Estimates for ideal, clean interfaces

Formula; Theory; Remark; Work of separation W_sep [J m-2]
Pnma Sr2Ge(001) on I4/mcm TlInSe2(110); ML-predicted r2SCAN+rVV10; -; 1.17
HfB12(110)/Mo(110) junction; ML-predicted r2SCAN+rVV10; -; 5.64
NaNO3(0001)/MgBr2(0001) junction; ML-predicted r2SCAN+rVV10; -; 0.16
SrAgP(10-12)/Bi2Te3(0001) junction; ML-predicted r2SCAN+rVV10; -; 0.65
MoP(0001)/Rb3AuO(100) junction; ML-predicted r2SCAN+rVV10; this method failed a lab check: work of separation; 0.95
Ni3B(001)/NaRhO2(0001) junction; ML-predicted r2SCAN+rVV10; this method failed a lab check: work of separation; 1.27
Fm-3m Ac(110) on I-42d ZnSnP2(110); ML-predicted r2SCAN+rVV10; this method failed a lab check: work of separation; 2.3
Im-3m V(100) on Fm-3m SrF2(111); ML-predicted r2SCAN+rVV10; this method failed a lab check: work of separation; 0.71